Estimates for ideal, clean interfaces

When WB(112)/VB(010) is calculated with surrogate r2SCAN+rVV10, the interfacial work of separation is 6.39 J m⁻².
We ran surrogate r2SCAN+rVV10 on MgAu(100)/LaOCl(001) (remark: this method failed a lab check: work of separation) and found that its interfacial work of separation is 0.39 J m⁻².
When cubic TaN(100)/Fe3Si(110) is calculated with surrogate r2SCAN+rVV10, the interfacial work of separation is 2.86 J m⁻².
We ran surrogate r2SCAN+rVV10 on YbIn(110)/Cu3Au(111) and found that its interfacial work of separation is 2.61 J m⁻².